Approximate values: calculated results with some random noise added.

Density functional theory with approximate PBE0 puts the ε(+/5+) − Ev for the C_N–Ga_Al pair in w-AlN (remark: C_N–Ga_Al(+5) may not be converged) at about 1.2 eV.
If you need the VBM of the bottom layer relative to the top layer for the Mo0.75W0.25Te2/MoSeS vdW heterojunction (remark: this method failed a lab check: barrier for holes), approximate r2SCAN+rVV10 with HSE06 band edges gives about -1.25 eV.
The segregation energy relative to the bulk that approximate r2SCAN (VASP, relaxed) assigns to a-Co0.50Si0.50/Si interface model 3 with P_Si in plane 4 (site 1, 4 Si in the first shell) is -0.66 eV.
Applied to substitutional Sn on Ge or Si sites at the Ge/Si(111) interface (2D concentration of 1.95×10¹⁴ atoms per cm²), approximate DFT (r2SCAN) gives the impurity-induced band-offset change (Ge minus Si) as 0.0 eV.
Within the approximate r2SCAN (VASP, relaxed) approximation, the electron injection barrier shift for the In-doped a-Ti0.50(Si,Ge)0.50/Si0.5Ge0.5 interface (sample 17, dopant on Si site 1 in layer 1, coordination 1 Ti + 1 Ge + 3 Si) takes the value 0.30 eV.
With approximate r2SCAN+rVV10 with HSE06 band edges, the CBM of the film relative to the substrate for cubic GaN(110) with a trigonal SrMg2N2(0001) overlayer is 0.72 eV.
The pairing energy (Fermi level at the host's own trapped hole's level, positive means attraction) that approximate hybrid DFT (HSE06) assigns to the Zr_In–O_i pair in c-In2O3 is about -0.85 eV.
